ML estimates for known or invented materials (not simulated directly).

crystal  symmetry  functional  average interband contribution to Im(ε) in the 800–2500 nm range
tetragonal Ba2Ni4Ge3Sb  P-4m2  ML-r2SCAN  31.1
orthorhombic ordered SrPt2Ga0.5Al1.5  Pmm2  ML-r2SCAN  41.4
monoclinic Mg2AlSn  P21/m  ML-r2SCAN  24.9
rhombohedral BaNi2Zn  R3m  ML-r2SCAN  20.9